compound  space group  functional  optical dielectric constant (imaginary part, 633 nm)
Ir2La2NSi2  C2/m  ML-DFT-r2SCAN  12.9
InLa3Pd3Zr2  Amm2  ML-DFT-r2SCAN  19.7
CuLa2Se4  P2_1/m  ML-DFT-r2SCAN  3.4
Hf2Sc5Ti3In9  R3m  ML-DFT-r2SCAN  20.2
AlFeGa2Mo4  P4/mmm  ML-DFT-r2SCAN  26.7
Au6VZn  P4/mmm  ML-DFT-r2SCAN  18.8
Ag8Ba9Cu4Zn6  P3m1  ML-DFT-r2SCAN  11.3
Mg10Zr2Cd9Ag3  P31m  ML-DFT-r2SCAN  27.0